Properties predicted by machine learning for materials that may not exist (not first-principles results).

[ML-r²SCAN+rVV10] LiScHfS₄ in P4₃, 300 K: isotopically pure lattice thermal conductivity = 4.7 W/m·K
[ML-r²SCAN+rVV10] Ca3AlSb3 in Pnma, at 300 K: isotopically pure lattice thermal conductivity = 1.86 W/m·K
[ML-DFT-r2SCAN] SrCa₂Ge₃O₉ in P-1, 300 K: isotopically pure lattice thermal conductivity = 2.36 W/m·K
[ML-DFT-r2SCAN] Cs₂MnSe₂ in Pccm: κL (avg., isotopically pure, 300 K, r2SCAN-BTE) = 0.60 W/m·K
[ML-r²SCAN+U] KGeWO₅ in C2/c, 300 K: isotopically pure lattice thermal conductivity = 4.3 W/m·K
[ML-DFT-r2SCAN] La3GaO6 in R-3: κL (avg., isotopically pure, 300 K, r2SCAN-BTE) = 3.7 W/m·K
[ML-DFT-r2SCAN] Na8CePu3Hg2H6O16 in P-1, at 300 K: isotopically pure lattice thermal conductivity = 1.29 W/m·K
[ML-r²SCAN+U] CsRbFe₂F₆ in Cm, 300 K: isotopically pure lattice thermal conductivity = 1.49 W/m·K
[ML-DFT-r2SCAN] SrO₂ (strontium peroxide) in I4/mmm, temperature: 300: κL (avg., isotopically pure, 300 K, r2SCAN-BTE) = 5.5 W/m·K
[ML-r²SCAN+U] NiY2O4 in Fd-3m, at 300 K: isotopically pure lattice thermal conductivity = 9.4 W/m·K
[ML-r²SCAN+rVV10] Sr2Mg4SbAs3 in I4/m, at 300 K: isotopically pure lattice thermal conductivity = 2.65 W/m·K
[ML-DFT-r2SCAN] LiGaSiO₄ in Pbcm, 300 K: isotopically pure lattice thermal conductivity = 6.5 W/m·K